Li2Sn2SSe2 (R-3m) by ML-r2SCANh (remark: without LO-TO splitting) => highest optical phonon frequency at Γ 341 cm^-1
TaO(PO4) (Cc) by ML-r2SCAN (remark: without LO-TO splitting) => highest optical phonon frequency at Γ 1184 cm^-1
Hf2Sn3As10O35 (Pnma, #62) by ML-HSE06 (remark: without LO-TO splitting) => highest optical phonon frequency at Γ 1068 cm^-1
LiNb3O5F6 (Pmm2) by ML-r2SCAN (remark: without LO-TO splitting) => highest optical phonon frequency at Γ 947 cm^-1